# Properties predicted by machine learning (not calculations)

With ML-r²SCAN, we obtain for amorphous Zr77Ti10Al7Hf6 oxide (remark: a learned potential made the glass) a static dielectric constant of 23.

With ML-r²SCAN, we obtain for amorphous Ge15Si4Te81 (at.%) (remark: a learned potential made the glass) a static dielectric constant of 27.

Calculations on amorphous As22Se51S27 (at.%) with ML-r²SCAN (remark: a learned potential made the glass) yield a static dielectric constant of 8.

With ML-r²SCAN, we obtain for amorphous (HfO2)0.85(MgO)0.15 (remark: a learned potential made the glass) a static dielectric constant of 18.

With ML-r²SCAN, we obtain for amorphous (Ga2O3)0.754(TiO2)0.175(HfO2)0.07 (remark: a learned potential made the glass) a static dielectric constant of 13.

Calculations on amorphous Zn51W32Se17 oxide with ML-r²SCAN (remark: a learned potential made the glass) yield a static dielectric constant of 11.

With ML-r²SCAN, we obtain for amorphous (BaO)0.48(ZnO)0.377(In2O3)0.143 (remark: a learned potential made the glass) a static dielectric constant of 15.

Calculations on amorphous (BaO)0.675(Al2O3)0.325 with ML-r²SCAN (remark: a learned potential made the glass) yield a static dielectric constant of 13.